Values estimated by a neural network for possibly hypothetical materials:

ML-r2SCAN + spin-orbit coupling gives CdIr2Se4 (Fd-3m) a spin splitting of the valence band of 0.00 meV. ML-r2SCAN + spin-orbit coupling predicts that TlNbCl₆ (C2/c) has a spin splitting of the valence band of 0.00 meV. ML-r2SCAN + spin-orbit coupling predicts that Fr₂HfO₃ (P3̄m1) has a spin splitting of the valence band of 0.00 meV. ML-r2SCAN + spin-orbit coupling gives Cs₃K₈SnTe₃P₃ (P6₃/mmc) a spin splitting of the valence band of 0.00 meV. ML-r2SCAN + spin-orbit coupling gives ZnCN₂ (P6₃/mmc) a spin splitting of the valence band of 0.00 meV. ML-r2SCAN + spin-orbit coupling gives KAl7Si2F30 (R-3m) a spin splitting of the valence band of 0.00 meV. ML-r2SCAN + spin-orbit coupling gives Cs₆La₂NiTe₇S₆ (Cmcm) a spin splitting of the valence band of 0.00 meV. ML-r2SCAN + spin-orbit coupling predicts that C₂₆H₃₄N₄O₁₀ (P1̄) has a spin splitting of the valence band of 0.00 meV. ML-r2SCAN + spin-orbit coupling predicts that GaCd₂SbO₆ (P6₃/mmc) has a spin splitting of the valence band of 0.00 meV. ML-r2SCAN + spin-orbit coupling predicts that Ca2Ti3S8 (C2/m) has a spin splitting of the valence band of 0.00 meV. ML-r2SCAN + spin-orbit coupling gives Sr₂ZnGeSe₂S₂ (Fmm2) a spin splitting of the valence band of 4.06 meV. ML-r2SCAN + spin-orbit coupling predicts that RbAsO(OH)₄ (P1̄) has a spin splitting of the valence band of 0.00 meV. ML-r2SCAN + spin-orbit coupling gives CsRb₂Ac₃O₆ (R3̄m) a spin splitting of the valence band of 0.00 meV. ML-r2SCAN + spin-orbit coupling gives BaYAgTe₂S (Cmcm) a spin splitting of the valence band of 0.00 meV. ML-r2SCAN + spin-orbit coupling predicts that Li8TaO6 (P-1) has a spin splitting of the valence band of 0.01 meV. ML-r2SCAN + spin-orbit coupling gives Na₂TlRhO₄ (P2/m) a spin splitting of the valence band of 0.00 meV. ML-r2SCAN + spin-orbit coupling predicts that Ra₂HgTeO₆ (C2/m) has a spin splitting of the valence band of 0.00 meV. ML-r2SCAN + spin-orbit coupling gives N20H22F4O6Te2 (C2) a spin splitting of the valence band of 2.12 meV. ML-r2SCAN + spin-orbit coupling gives KAs₃O₈ (C2/m) a spin splitting of the valence band of 0.00 meV. ML-r2SCAN + spin-orbit coupling predicts that C₈H₇KO₂S (P2₁/c) has a spin splitting of the valence band of 0.00 meV. ML-r2SCAN + spin-orbit coupling predicts that Y₂SrPtO₆ (C2/m) has a spin splitting of the valence band of 0.00 meV. ML-r2SCAN + spin-orbit coupling predicts that TbBiTe₃ (R3m) has a spin splitting of the valence band of 75.15 meV. ML-r2SCAN + spin-orbit coupling gives CaSc2Ge2Se3S3 (P21/c) a spin splitting of the valence band of 0.00 meV. ML-r2SCAN + spin-orbit coupling predicts that K₇Li₁₄Zr₂Sc₇FeSb₁₆ (P1̄) has a spin splitting of the valence band of 0.00 meV. ML-r2SCAN + spin-orbit coupling predicts that Sb₃P₃S₈O₄ (R3̄c) has a spin splitting of the valence band of 0.00 meV. ML-r2SCAN + spin-orbit coupling predicts that In₂TeS₄ (P4₂/mcm) has a spin splitting of the valence band of 0.00 meV. ML-r2SCAN + spin-orbit coupling predicts that BaZn₂(BO₃)₂ (P1̄) has a spin splitting of the valence band of 0.00 meV. ML-r2SCAN + spin-orbit coupling gives SrCuLuSeS₂ (P1̄) a spin splitting of the valence band of 0.00 meV. ML-r2SCAN + spin-orbit coupling gives Nb₂CoIrGa₂ (Pm) a spin splitting of the valence band of 0.05 meV. ML-r2SCAN + spin-orbit coupling gives Cs3Y3HfSe8 (R-3m) a spin splitting of the valence band of 0.00 meV. ML-r2SCAN + spin-orbit coupling predicts that Bi₅Al₃F₁₂ (R3̄c) has a spin splitting of the valence band of 0.00 meV. ML-r2SCAN + spin-orbit coupling predicts that BaAs₂Te₂S₆ (Cmm2) has a spin splitting of the valence band of 4.49 meV.